About these data: all values are estimated by a machine-learned model of the named method and are neither calculated nor measured. Some random noise has been added.

If ML-estimated r2SCAN is used for the Ag(111)/orthorhombic perovskite-type LaScO3(001) stack with P at a dose of 4.3e14 cm^-2 between the layers (remark: not checked against measurements), the resulting separation energy per unit area (after relaxation, impurity kept on the side that minimizes the energy) is about 0.9 J/m2.
Our ML-estimated r2SCAN estimate of the solute segregation energy (energy with the dopant at its preferred interface site less that with it in the semiconductor) for substitutional S in the interfacial region of Gd5Si3/Si(111) (remark: an idealized interface) is -4.4 eV.
At the ML-estimated r2SCAN+rVV10 level, the interfacial work of separation for V(110) on X1 oxyorthosilicate-type La2SiO5(-101) with 1/3 ML of F where the two meet (remark: this method failed a lab check: a work of adhesion's change between two substrates) is about 1.5 J/m².
Turning to an interstitial Pt atom immediately neighbouring the Ag_Si substitutional defect in SiGe, ordered as zinc blende (the real alloy is random) (remark: all defects neutral), the ML-estimated HSE06 binding energy amounts to 1.4 eV.
